Surrogate-model predictions for real and hypothetical materials (not simulated directly).

With ML-r2SCAN+rVV10 with HSE06 band edges, we obtain for Ho on Li's site in CsBa2Li5Se5 (P-3m1) (in the growth that favours it most) (remark: further charges may be stable) a formation energy ΔEf with the Fermi level at the center of the bandgap of 0.12 eV.
Calculations on Zn vacancy in Cu2ZnSiSe4 (I-42m) (in the growth that favours it most) with ML-r2SCAN+rVV10 with HSE06 band edges (remark: further charges may be stable) yield a formation energy ΔEf with the Fermi level at the center of the bandgap of 0.46 eV.
With ML-r2SCAN with HSE06 band edges, we obtain for Mo substituting for Zn in ordered Cd0.5Zn0.5S (P-4m2) (in the growth that favours it most) (remark: further charges may be stable) a formation energy ΔEf with the Fermi level at the center of the bandgap of 1.86 eV.
Calculations on Ca substituting for In in CdInPSe (R3m) (in the growth that favours it most) with ML-r2SCAN+rVV10 with HSE06 band edges (remark: further charges may be stable) yield a formation energy ΔEf with the Fermi level at the center of the bandgap of 1.97 eV.
With ML-r2SCAN with HSE06 band edges, we obtain for N on O's site in YBiO3 (Pnma) (in the growth that favours it most) (remark: further charges may be stable) a formation energy ΔEf with the Fermi level at the center of the bandgap of 2.72 eV.
Calculations on S on I's site in Cs2AgI3 (Pnma) with an ML model of the study of a defect (r2SCAN+rVV10, against HSE06's band edges) (remark: further charges may be stable) yield a defect formation energy at mid-gap under the most favorable growth conditions of 0.86 eV.
With ML-r2SCAN with HSE06 band edges, we obtain for an O monovacancy in zirconium orthosilicate (I4_1/amd) (in the growth that favours it most) (remark: further charges may be stable) a formation energy ΔEf with the Fermi level at the center of the bandgap of 1.28 eV.
Calculations on Hf substituting for Ta in Al2O5Ta (P1) with an ML model of the study of a defect (r2SCAN, against HSE06's band edges, with one trapped carrier's self-interaction removed) (remark: further charges may be stable) yield a defect formation energy at mid-gap under the most favorable growth conditions of -0.21 eV.